Approximate values: calculated results with some random noise added.

Using approximate HSE06 hybrid DFT, we find that the association energy ((As_Si-Si_i) (q = -1) from As_Si (q = +1) + Si_i (q = -1) + e⁻, positive if bound) for a substitutional arsenic dopant paired with a silicon self-interstitial in elemental silicon (remark: As_Si–Si_i(-1) has rearranged away from the named sites) is about 1.3 eV.
The segregation energy per defect that approximate r2SCAN meta-GGA assigns to the S-doped Cu Σ27(115) grain boundary (open substitutional site, 2× cell) is -0.40 eV.
Going by approximate HSE06 with spin–orbit coupling, the Ec(AlAs0.5P0.5) - Ec(In0.5625Ga0.4375P) for Ga0.4375In0.5625P/AlP0.5As0.5 (substrate: AlAs0.75P0.25(001)) should be -0.5 eV.
The entry for Va_W-mediated Si_W diffusion in wolfram records the approximate r2SCAN meta-GGA Eb(sol–vac) (attraction positive) as about 0.5 eV.
We report the approximate r2SCAN meta-GGA ΔEm ([0 0 1] direction) for diffusion of interstitial titanium in rutile tin(IV) oxide (4+ charge state) (remark: The lowest form's or the saddle's largest moves, in the smaller cell and then in HSE06, add up to over 0.8 Å, so HSE06's value is less sure) as about 1.2 eV.
The short answer is that the approximate r2SCAN (VASP, relaxed) segregation energy with respect to a bulk site for P-doped a-Zr0.50Si0.50/Si contact sample 2 (dopant on Si site 2, layer 2, coordination: 1 Zr + 4 Si) is -0.4 eV.
We consider a magnesium dopant on a hafnium site paired with a tantalum dopant on a hafnium site in ordered Hf0.5Zr0.5O2 (Pc, long-range-ordered alloy), for which the approximate r2SCAN meta-GGA (-1/-2) defect level above the top of the valence band is about 4.71 eV.
The association energy (neutral pair from neutral constituents, positive if bound) that approximate HSE06 hybrid DFT assigns to a niobium dopant on a tungsten site paired with a vacant tungsten site in 2H-tungsten(IV) selenide (P63/mmc) is 0.40 eV.
Checked the approximate HSE06 with spin–orbit coupling Ec(In0.5Al0.0625Ga0.4375As) - Ec(In0.5Al0.25Ga0.25As) for In0.5Al0.25Ga0.25As/In0.5Al0.0625Ga0.4375As (substrate: InP(001)) and got about -0.3 eV.
The approximate r2SCAN meta-GGA prediction for the segregation energy from bulk Si of Cu_i at the Ge/Si(001) heterointerface (2D concentration of 0.84×10¹⁴ atoms per cm²) (remark: another sort of site lies lower) is about 0.1 eV.
Method: approximate PBE0; property: (-2/-4) defect level above the top of the valence band; structure: an aluminum dopant on a hafnium site paired with a tungsten dopant on a hafnium site in ordered Hf0.5Zr0.5O2 (Pc, long-range-ordered alloy) (remark: some electrons of Al_Hf–W_Hf(-4) may be the host's own; Al_Hf–W_Hf(-4) may not be converged); value: 5.75 eV.
Approximate HSE06 hybrid DFT metastable (+3/+2) defect level below the bottom of the conduction band for Cl on O's site next to Mg on Zr's site in monoclinic ZrO2 (P21/c): 3.5 eV.
Estimated association energy (neutral pair from neutral constituents, positive if bound) for a cadmium dopant on a gallium site paired with an oxygen dopant on a phosphorus site in gallium monophosphide (approximate HSE06 hybrid DFT): 2.29 eV.
For a carbon dopant on a nitrogen site paired with a phosphorus dopant on a nitrogen site in gallium mononitride, the approximate HSE06 hybrid DFT association energy (EF = Ev + Eg/2, positive if bound) is about 0.3 eV.
